Estimates, from a fitted model

# ML-estimated Debye temperature [K]; ML-estimated energy of formation [eV atom⁻¹]
TlCl3: 120 -0.82
TlMnS: 160 -0.60
InCeBa: 150 -0.44
PtMgSb: 260 -0.69
NiSi2B2O8: 810 -2.66
TaGeSi: 470 -0.37
CsGe2S3: 170 -0.73
CrSCl: 300 -1.16
W5P1.34B1.66: 390 -0.25
Ni2Cr2La3O3: 290 -1.80
SrEr2Se7S3: 210 -1.24
PdMgEr4: 190 -0.41
Mg3Ta2MnO9: 490 -3.03
AgGe: 230 0.09
TaNbZrN3: 590 -1.48
Lu4Ge6Pd7: 260 -0.89